Estimated by a model fitted to DFT

[ML-r2SCAN+rVV10] hexagonal SrPd₅(0001)/fcc Cu(100): interfacial work of separation = 3.6 J/m^2
[ML-r2SCAN+rVV10] orthorhombic Nb₂B₃(010)/cubic NbRuSb(110) (remark: this method failed a lab check: work of separation): interfacial work of separation = 3.6 J/m^2
[ML-r2SCAN+rVV10] trigonal Co₂AlSi₂(011̄1)/tetragonal V₃B₂(100): interfacial work of separation = 4.9 J/m^2
[ML-r2SCAN+rVV10] rhombohedral BaGeF₆(011̄2)/cubic CsPbF₃(100): interfacial work of separation = 0.6 J/m^2